- a-Se0.46Sb0.35Ge0.19: ML-r²SCAN+rVV10 (remark: a learned potential made the glass) formation energy E_f -0.10 eV per atom
- Ag1 As1 Pd24 S6 Se21 in P-1: ML-r2SCAN average linear thermal expansivity at T = 300 K 7.8 ppm/K
- Pt(111) on top of TeO2(100) (paratellurite type): ML-r²SCAN+rVV10 with HSE06 band edges E_c − E_F at the interface 2.37 eV
- Cu1 Nb4 Si1 in P4/mcc: ML-r2SCAN unscreened plasma frequency 3.09 eV
- Ba3Mg2Ga2 in Immm: ML-r2SCAN estimated band gap 0.00 eV
- amorphous Ge49P12Te39: ML-r²SCAN+rVV10 (remark: a learned potential made the glass) formation energy E_f 0.10 eV per atom
- Ta2C(0001) [P-3m1]/PdF4(100) [Fdd2]: ML-r²SCAN+rVV10 with HSE06 band edges (remark: this method failed a lab check) E_c − E_F at the interface 1.17 eV
- Ca2 Ru3 S9 Sn1 in Pmm2: ML-r²SCAN+rVV10 estimated band gap 0.05 eV